Estimates, from a fitted model

# ML-estimated volume per atom [Å³]; ML-estimated formation enthalpy [eV/atom]
Be2Cu2S5Th: 17.54 -1.22
Am2As0.6P2.4O10: 12.96 -2.92
Ba2Te6U: 34.9 -1.24
C5HBrOU: 15.63 -0.58
CsUPO6: 18.08 -2.94
K2UGeO6: 15.95 -2.65
As2TeTh2: 27.7 -1.51
UInBi2: 28.7 -0.34
U0.94Zr0.06O3: 16.41 -3.23
Cr17U2: 13.17 0.09
Th3Pt5: 21.5 -1.23
UNiCd2: 19.94 -0.15
CuInO8U2: 13.16 -2.64
U2Si3Ir: 18.43 -0.71
RbThS2O8: 14.07 -2.45
Cd2CoU: 19.52 -0.09
RbTh0.08P0.92Se2: 31.4 -0.79
CaF6H6S3U: 13.12 -2.04
Co3Mn4O12Th (Im-3): 10.35 -2.12
KTh6H8IN2: 17.37 -1.01
V2U2O7F2 (P-1): 13.00 -3.26
FeKSe6U: 27.5 -0.92
Ge4K4O16Sm2U (P-1): 16.16 -2.62
Np2Sb5: 26.7 -0.58